| Compound | Space group | System | Functional | Remark | Result |
|---|---|---|---|---|---|
| C10H10Cl4N6Be | Cmc21 | - | ML-r²SCAN+rVV10 | - | hole mass 8.1 m_e |
| Al2O3-SiO2-HfO2-Y2O3 glass (21.9 mol% SiO2, 21.9 mol% HfO2 and 9.4 mol% Y2O3, balance Al2O3) | - | - | ML-r²SCAN+rVV10 | a learned potential made the glass | density 4.38 g/cm³ |
| Te51Si38Ge11 glass | - | - | ML-r²SCAN+rVV10 | a learned potential made the glass | Young's modulus 27.1 GPa |
| ZrTi2C3 | P-3m1 | neutral C vacancy, C-rich | ML-DFT-r2SCAN | - | formation energy 0.54 eV |
| β-AlIn0.25Ga0.75O3/β-AlIn0.5Ga0.5O3 on β-Al0.5In0.25Ga1.25O3(001) | - | - | an ML model of a dielectric-dependent hybrid + spin-orbit coupling | this method failed a lab check | hole barrier from the first layer into the second -0.15 eV |
| Ge/InP on GaAs(110) | - | - | ML-HSE06 + spin-orbit coupling | this method failed a lab check | electron barrier from the first layer into the second -0.04 eV |
| a-ZrO2–crystalline Hf3WN4 interface, with 4.5 O/nm² at the interface | - | - | ML-DFT-r2SCAN | a learned potential made the glass; this method failed a lab check | effective work function 3.93 eV |
| LaLiZn2 | P4/mmm | - | ML-DFT-r2SCAN | - | plasma frequency 4.53 eV |
| orthorhombic CdZnInOF5 | Pca2_1 | - | ML-DFT-HSE06 | - | predicted band gap 3.34 eV |
| K2Al2Te3S | P-1 | - | ML-DD-r²SCANH with spin-orbit coupling | - | predicted band gap 3.81 eV |
| monoclinic Cu2CdGeTe3S | Cm | lutetium replacing cadmium (Lu_Cd), in the growth regime where the defect forms most readily | ML-r²SCAN+rVV10 with HSE06 band edges | further charges may be stable | formation energy with Fermi level in mid gap 1.76 eV |
| tetragonal Rb2Cu2TiTe4 | P4_2/mcm | - | ML-r²SCAN+rVV10 and HSE06 | - | electronic permittivity 6.44 |